Values estimated by a neural network for materials that may not exist.

formula & theory & remark & work of separation [J/m²] \\
\hline
NiAl(110)/FeB-structured TiSi(210) interface & ML-r2SCAN+rVV10 & this method failed a lab check & 2.80 \\
CuAu(101)/ruthenium diboride-structured OsB₂(110) interface & ML-r2SCAN+rVV10 & this method failed a lab check & 2.87 \\
V(110)/spinel-structured ZnAl₂O₄(001) interface & ML-r2SCAN+rVV10 & this method failed a lab check & 1.74 \\
Pt₃Sn(111)/C40-structured TaSi₂(11−21) interface & ML-r2SCAN+rVV10 & this method failed a lab check & 3.64 \\
La(001) on VB(101) (CrB structure) & ML-r2SCAN+rVV10 & this method failed a lab check & 2.95 \\
CuZn(110)/CrB-structured NbB(111) interface & ML-r2SCAN+rVV10 & this method failed a lab check & 3.35 \\
Pt(111) on N-ended Ta2N(0001) (ε-Fe2N structure) & ML-r2SCAN+rVV10 & this method failed a lab check & 2.25 \\
Na(110)/baryte-structured BaSO₄(001) interface & ML-r2SCAN+rVV10 & this method failed a lab check & 0.30 \\